# ML estimates for known or invented materials

[ML-r2SCAN] NbCrMnTe4 [Cm]: daylight transmittance of a 10 nm film = 33.5 %